Values estimated by a neural network for possibly hypothetical materials (not first-principles results):

Within ML-r²SCAN, X1-thulium oxyorthosilicate (at T = 300 K) is found to have a percentage of lattice thermal conductivity from wave-like tunnelling of 12.3.
Within ML-r²SCAN+rVV10, KNaThSe3 [Cmcm] (at 300 K) is found to have a percentage of lattice thermal conductivity from wave-like tunnelling of 8.3.
Cd4B6O12S [I-43m] (at T = 300 K) was studied in ML-r²SCAN, where its percentage of lattice thermal conductivity from wave-like tunnelling equals 5.3.
niobium oxyphosphate [P4/n] (at T = 300 K) was studied in ML-r²SCAN, where its percentage of lattice thermal conductivity from wave-like tunnelling equals 2.9.
Within ML-r²SCAN+U, IrAlC2O5 [P-4b2] (at T = 300 K) is found to have a percentage of lattice thermal conductivity from wave-like tunnelling of 4.7.
Within ML-r²SCAN+rVV10, HgCd3Mn3SrTe8 [P-4m2] (at T = 300 K) is found to have a percentage of lattice thermal conductivity from wave-like tunnelling of 17.0.
Within ML-r²SCAN, Na24InTe4As7 [Cmmm] (at 300 K) is found to have a percentage of lattice thermal conductivity from wave-like tunnelling of 33.8.
Within ML-r²SCAN, AlNaK2Sb2 [Ibam] (at T = 300 K) is found to have a percentage of lattice thermal conductivity from wave-like tunnelling of 4.9.
ordered In0.75Al0.25P [P-43m] (at T = 300 K) was studied in ML-r²SCAN, where its percentage of lattice thermal conductivity from wave-like tunnelling equals 0.2.
MgSe2O5 [Pbcn] (at 300 K) was studied in ML-r²SCAN, where its percentage of lattice thermal conductivity from wave-like tunnelling equals 13.6.
GaMnLa3Se7 [P6_3] (at T = 300 K) was studied in ML-r²SCAN+rVV10, where its percentage of lattice thermal conductivity from wave-like tunnelling equals 15.8.
YSCl [Pnma] (at T = 300 K) was studied in ML-r²SCAN+rVV10, where its percentage of lattice thermal conductivity from wave-like tunnelling equals 4.7.
LiSiSe2 [P2/m] (at T = 300 K) was studied in ML-r²SCAN, where its percentage of lattice thermal conductivity from wave-like tunnelling equals 10.8.
Ga4V2KCsO12 [R3m] (at T = 300 K) was studied in ML-r²SCAN+U, where its percentage of lattice thermal conductivity from wave-like tunnelling equals 24.3.
Within ML-r²SCAN, Bi2Sr2O2S3 [C2/m] (at T = 300 K) is found to have a percentage of lattice thermal conductivity from wave-like tunnelling of 12.5.
Within ML-r²SCAN, C10H7N3 [P-1] (at 300 K) is found to have a percentage of lattice thermal conductivity from wave-like tunnelling of 11.5.